tetragonal SnIr6Mg2 (P-42m) / ML-DFT-r2SCAN / longitudinal wave velocity: 4.7 km s⁻¹
orthorhombic FeIn2Sc2SeS6 (Imm2) / ML-r2SCAN+rVV10 / longitudinal wave velocity: 5.2 km s⁻¹
orthorhombic TlZr3C (Cmcm) / ML-DFT-r2SCAN / longitudinal wave velocity: 5.3 km s⁻¹
triclinic Cr5S8 (P-1) / ML-r2SCAN+rVV10 / longitudinal wave velocity: 5.8 km s⁻¹
La4AuCr3 (P4/mmm) / ML-DFT-r2SCAN / longitudinal wave velocity: 3.2 km s⁻¹
Hf3NbC2Te2 (P3m1) / ML-DFT-r2SCAN / longitudinal wave velocity: 5.1 km s⁻¹
tetragonal GaNb2Sc (P4/mmm) / ML-DFT-r2SCAN / longitudinal wave velocity: 5.2 km s⁻¹
CaCuAl (Pnma) / ML-DFT-r2SCAN / longitudinal wave velocity: 5.3 km s⁻¹
orthorhombic AuSr6Te5 (Cmce) / ML-r2SCAN+rVV10 / longitudinal wave velocity: 3.4 km s⁻¹
monoclinic WSn3O6 (C2/c) / ML-r2SCAN+U / longitudinal wave velocity: 2.9 km s⁻¹
orthorhombic ZnHoB4 (Pbam) / ML-DFT-r2SCAN / longitudinal wave velocity: 7.2 km s⁻¹
triclinic SrHfP2O8 (P-1) / ML-DFT-r2SCAN / longitudinal wave velocity: 5.2 km s⁻¹